ML-HSE predicts that amorphous Sb66Y17Al17 oxynitride with 18% N (remark: a learned potential made the glass) has an estimated bandgap with tail states of 3.13 eV. ML-r²SCAN gives (Ta2O5)0.39(SiO2)0.374(Al2O3)0.163(Sc2O3)0.073 glass (remark: a learned potential made the glass) an estimated bandgap with tail states of 3.81 eV. ML-HSE gives As15Sb15S70 glass (at.%) (remark: a learned potential made the glass) an estimated bandgap energy with band tails omitted of 2.29 eV. ML-HSE gives amorphous Si81Sc13Ta6 oxide (remark: a learned potential made the glass) an estimated bandgap with tail states of 5.66 eV. ML-HSE predicts that Ga10Ge30Te29Se31 glass (at.%) (remark: a learned potential made the glass) has an estimated bandgap energy with band tails omitted of 1.62 eV. ML-HSE gives amorphous Ti55Si38Mn7 oxynitride with 28% N (remark: a learned potential made the glass) an estimated bandgap with tail states of 2.98 eV. ML-r²SCAN predicts that amorphous Ta66Al34 oxide (remark: a learned potential made the glass) has an estimated bandgap with tail states of 3.68 eV. ML-HSE predicts that Al7As20Sb14Te47Se12 glass (at.%) (remark: a learned potential made the glass) has an estimated bandgap energy with band tails omitted of 1.46 eV.